body-centered cubic Nb, dilute Si solute; ML-r2SCAN; solution energy relative to the elemental solute: -1.1 eV
Th₂Ag (211) surface (I4/mcm); ML-r2SCAN; E_surf: 1.2 J m⁻²
LaPt₂Sn (101̄0) surface (P6₃/mmc); ML-r2SCAN; E_surf: 1.2 J m⁻²
YbMn₃Bi₆Ru₄F₁₂ (Im3̄); ML-r2SCAN; shear elastic modulus: 29 GPa
film of delafossite PtCoO₂ (011̄2) on ferroelectric orthorhombic HfO₂ (100), lattice match 4; ML-r²SCAN+rVV10 with HSE06 band edges (remark: this method failed a lab check); Schottky barrier Φn: 2.7 eV
a-SiO₂–largely disordered Ca₃Mo interface; ML-r2SCAN (remark: a learned potential made the glass; this method failed a lab check); effective gate work function φm,eff: 3.0 eV
NiThO4·5H2O (P-1); ML-r²SCAN+U+rVV10 and HSE06; εs: 8
Ag₃Ir₄La (R3̄m); ML-r2SCAN; plasma frequency: 3.6 eV
a-Sb₆Se₆₃S₃₁; ML-r²SCAN+D3 (remark: a learned potential made the glass); E_form: 0.1 eV per atom
two-layer NbCoTe₂ slab; ML-r²SCAN+rVV10 (remark: this method failed a lab check); separation work: 0.37 J m⁻²
InₓGa₁₋ₓAs (x = 0.9375)/In₀.₈₁₂₅Al₀.₁₈₇₅As₀.₁₂₅P₀.₈₇₅ interface, pseudomorphic on In₀.₇₅Al₀.₂₅As(001); ML-HSE06+SOC (remark: this method failed a lab check); CBO (In₀.₈₁₂₅Al₀.₁₈₇₅As₀.₁₂₅P₀.₈₇₅ − In₀.₉₃₇₅Ga₀.₀₆₂₅As): 0.7 eV
Ta₂FeN₃ (001) surface (I4/mmm); ML-RPBE; RPBE Ead(OH): -0.9 eV
C10H19Cl2N5O2 (P21); ML-HSE06; estimated E_gap: 5.5 eV
amorphous 85.1ZrO₂·6.4Ta₂O₅·8.5SiO₂; ML-r²SCAN with HSE06's shift (remark: a learned potential made the glass; this method failed a lab check); estimated Tauc bandgap Eg: 5.0 eV
cubic InP (100)/orthorhombic Ca₂SnO₄ (101) junction; ML-r²SCAN+rVV10 with HSE06 band edges; VBO (InP − Ca₂SnO₄): 2.4 eV
Sc₅GaTe₄ (110) surface (I4/m); ML-r²SCAN+rVV10; work function Φ: 3.4 eV